Predictions of a model fitted to DFT (not simulated directly).

crystal, symmetry, functional, remark, highest zone-center phonon frequency [cm⁻¹]
K3Ag(ON)4, "R3c, No. 161", ML-r2SCAN, without LO-TO splitting, 1599
intermetallic Zr5AuSn2, "I4/mcm, No. 140", ML-r2SCAN, without LO-TO splitting, 227
AlSi4SO12, "Cm, No. 8", ML-r2SCAN, without LO-TO splitting, 1293
LaWO4Br, Pnma, ML-r2SCAN, without LO-TO splitting, 999
calcium arsenide (CaAs), "I4/mmm, No. 139", ML-r2SCAN+rVV10, without LO-TO splitting, 245
lanthanum cobalt osmium oxide (La2CoOsO6), "P21/c, No. 14", ML-r2SCAN+U, without LO-TO splitting, 680
calcium tin nitride (Ca7SnN6), "Ibam, No. 72", ML-r2SCAN, without LO-TO splitting, 639
RbNaPoBr2Cl4, P1, ML-r2SCAN+rVV10, without LO-TO splitting, 261
lithium indium aluminum sulfide (LiIn4AlS8), "F-43m, No. 216", ML-r2SCAN+rVV10, without LO-TO splitting, 418
barium metatantalate, "C2221, No. 20", ML-r2SCANh, without LO-TO splitting, 930
Ba2Fe2O5, Imma, ML-r2SCAN+U, without LO-TO splitting, 707
KNaCaSn, F-43m, ML-r2SCAN, without LO-TO splitting, 161
KYP2S7, "C2, No. 5", ML-r2SCAN, without LO-TO splitting, 602
C21H15NS2, "P-1, No. 2", ML-r2SCAN+rVV10, without LO-TO splitting, 3160
calcium scandium oxide (Ca3Sc4O9), "R3, No. 146", ML-r2SCAN0, without LO-TO splitting, 720
scandium aluminum selenide (ScAl3Se6), "Fdd2, No. 43", ML-r2SCAN, without LO-TO splitting, 419
manganese silicide (Mn2Si), "P4/mmm, No. 123", ML-r2SCAN, without LO-TO splitting, 387
BeZrSiO5, "P21/c, No. 14", ML-r2SCAN, without LO-TO splitting, 1063
Mn2InSbO6, P-1, ML-r2SCAN+U, without LO-TO splitting, 685
LuSbO4, "I41/amd, No. 141", ML-r2SCAN, without LO-TO splitting, 821
SnTeO4, "Pnna, No. 52", ML-r2SCANh, without LO-TO splitting, 808
Ca2SeS, "P3m1, No. 156", ML-r2SCAN, without LO-TO splitting, 267
lanthanum palladium telluride (La4PdTe3), "Cmmm, No. 65", ML-r2SCAN, without LO-TO splitting, 153
rubidium potassium sulfide (RbKS), "Pnma, No. 62", ML-r2SCAN+rVV10, without LO-TO splitting, 196